Surrogate-model predictions

Fm-3m Au(111) on Pm-3m FeNi3(100) | surrogate r2SCAN+rVV10 | work of separation: 3.55 J/m²
P-3m1 Sm2O2S(0001) on P63/mmc K3Sb(0001) | surrogate r2SCAN+rVV10 | work of separation: 0.27 J/m²